Estimates from a network trained on simulations

[ML-DFT (r2SCAN)] WPt6Cu (P4/mmm): sunlight absorbed by an opaque piece = 32.4 %
[ML-DFT (r2SCAN)] Os₅Cu₇ (P2/m): sunlight absorbed by an opaque piece = 31.8 %
[ML-DFT (r2SCAN)] Mg8Pa3Bi2 (Cmmm): sunlight absorbed by an opaque piece = 43.8 %
[ML-DFT (r2SCAN)] La₂Zn₅As (Cmcm): sunlight absorbed by an opaque piece = 44.1 %
[ML-DFT (r2SCAN)] CoAl₁₂ (Im3̄): sunlight absorbed by an opaque piece = 21.1 %
[ML-DFT (r2SCAN)] Si₉As₆PdRu₂ (C2/m): sunlight absorbed by an opaque piece = 55.7 %
[ML-DFT (r2SCAN)] BiCaSe (P2₁3): sunlight absorbed by an opaque piece = 58.4 %
[ML-DFT (r2SCAN)] YPd₂Ga (P4/mmm): sunlight absorbed by an opaque piece = 37.9 %